compound & space group & functional & hole effective mass m$_{p}$* [m_e] \\
\hline
OsCsBr$_{6}$ & R$\bar{3}$m & ML-r²SCAN+rVV10 & 1.97 \\
UZnRbTe$_{3}$ & Cmcm & ML-r²SCAN+rVV10 & 2.29 \\
SrCaCoGeO4 & P2 & ML-r²SCAN+U & 2.52 \\
MnAg$_{2}$Sb$_{2}$S$_{6}$ & C2/c & ML-r²SCAN+rVV10 & 0.97 \\
Ba4CaTi5O15 & P4/mmm & ML-r²SCAN & 1.98 \\
CaAl$_{2}$Si$_{2}$Ag$_{2}$O$_{9}$ & I$\bar{4}$2m & ML-r²SCAN & 6.3 \\
Ti$_{4}$CrNdBa$_{4}$O$_{15}$ & P2$_{1}$ & ML-r²SCAN+U & 10.9 \\
SiSb6SeS3O19 & P-1 & ML-r²SCAN+rVV10 & 4.2 \\
C19Zn16N2Te2S & P-1 & ML-r²SCAN+rVV10 & 0.76 \\
B$_{9}$H$_{42}$Au$_{7}$C$_{14}$N$_{5}$ & Cc & ML-r²SCAN+rVV10 & 1.96 \\
UO(P2O7) & C2/m & ML-r²SCAN+rVV10 & 5.7 \\
Na2ScF5 & Cmcm, no. 63 & ML-r²SCAN & 8.2 \\
BaGe$_{3}$S$_{4}$ & C2/m & ML-r²SCAN & 0.77 \\
C$_{12}$H$_{11}$N$_{3}$O$_{7}$ & P$\bar{1}$ & ML-r²SCAN+rVV10 & 10.4 \\
kieserite-type ZnSeO$_{4}$·H$_{2}$O & - & ML-r²SCAN & 2.71 \\
N$_{2}$H$_{6}$NaO$_{3}$PSe & P2$_{1}$/c & ML-r²SCAN+rVV10 & 7.6 \\
NpY$_{3}$K$_{3}$Se$_{8}$ & R$\bar{3}$m & ML-r²SCAN & 4.0 \\
YNaSe$_{2}$ & C2/c & ML-r²SCAN & 0.89 \\
MnTl$_{2}$GeSe$_{4}$ & I$\bar{4}$2m & ML-r²SCAN+rVV10 & 0.68 \\
Ca$_{7}$SeCl$_{12}$ & R$\bar{3}$ & ML-r²SCAN+rVV10 & 4.8 \\
Tl$_{3}$OAt & Cm & ML-r²SCAN & 0.70 \\
Cu$_{2}$GdCeO$_{2}$Se$_{2}$ & P4mm & ML-r²SCAN & 20.8 \\
AlKPH & P6$_{3}$mc & ML-r²SCAN & 1.15 \\
B$_{6}$H$_{12}$Ga$_{4}$O$_{18}$Sb$_{6}$ & P$\bar{1}$ & ML-r²SCAN+rVV10 & 3.6 \\